Surrogate-model predictions

Formula & Functional & Remark & Result \\
\hline
Fm-3m NaBr(110) on I4/mmm CaO2(001) & ML-estimated r2SCAN+rVV10 & - & work of separation (WoS) 0.3 J/m2 \\
P-6m2 LiPd(0001) on Fm-3m SrF2(111) & ML-estimated r2SCAN+rVV10 & this method failed a lab check: work of separation & work of separation (WoS) 0.6 J/m2 \\
Pt (111)/LiGaO2 (010) interface & ML-estimated r2SCAN+rVV10 & this method failed a lab check: a work of adhesion's change between two substrates & interfacial cleavage energy 1.4 J/m2 \\
VH2 (110)/MoSe2 (0001) stack & ML-estimated r2SCAN+rVV10 & this method failed a lab check: work of separation & work of separation (WoS) 1.1 J/m2 \\
Cu6Sn5 (100)/Mg (10-11) stack & ML-estimated r2SCAN+rVV10 & - & work of separation (WoS) 1.7 J/m2 \\
TbZn (110)/tetragonal BaTiO3 (210) stack & ML-estimated r2SCAN+rVV10 & this method failed a lab check: work of separation & work of separation (WoS) 2.2 J/m2 \\
NiSi (001)/InGaSb2 (100) [zincblende (110)] stack & ML-estimated r2SCAN+rVV10 & this method failed a lab check: work of separation & work of separation (WoS) 1.2 J/m2 \\
Fd-3m LuIr2(111) on P63/mmc V2AlC(0001) & ML-estimated r2SCAN+rVV10 & - & work of separation (WoS) 5.4 J/m2 \\
LaZn (110)/hexagonal La (0001) stack & ML-estimated r2SCAN+rVV10 & - & work of separation (WoS) 1.7 J/m2 \\
Al(111) on Hf-ended SrHfO3(010) (orthorhombic perovskite structure) & ML-estimated r2SCAN+rVV10 & this method failed a lab check: a work of adhesion's change between two substrates & interfacial cleavage energy 1.2 J/m2 \\
I-42d ZnSnP2(110) on P-4m2 HgCdTe2(100) [zincblende (110)] & ML-estimated r2SCAN+rVV10 & - & work of separation (WoS) 0.6 J/m2 \\
P42/mnm RuO2(100) on Fm-3m K2S(110) & ML-estimated r2SCAN+rVV10 & this method failed a lab check: work of separation & work of separation (WoS) 0.9 J/m2 \\
Fm-3m NiSi2(111) on Pa-3 MgSe2(100) & ML-estimated r2SCAN+rVV10 & this method failed a lab check: work of separation & work of separation (WoS) 0.7 J/m2 \\
WC (10-11)/SrAu2O4 (112) stack & ML-estimated r2SCAN+rVV10 & this method failed a lab check: work of separation & work of separation (WoS) 4.3 J/m2 \\
HfC (100)/AgLaOS (001) stack & ML-estimated r2SCAN+rVV10 & this method failed a lab check: work of separation & work of separation (WoS) 1.4 J/m2 \\
PtTe (0001)/GaP (111)A stack & ML-estimated r2SCAN+rVV10 & this method failed a lab check: work of separation & work of separation (WoS) 0.7 J/m2 \\